Within ML-r2SCAN, Ge/N site exchange in monoclinic Ti₄GeN₃ (#13) (charge: 0) is found to have a formation energy of a close antisite pair of 4.4 eV.

The (100) surface of LiGaAlSbO6 (Pna21) was studied in ML-r2SCAN, where its surface energy γ equals 1.4 J m⁻².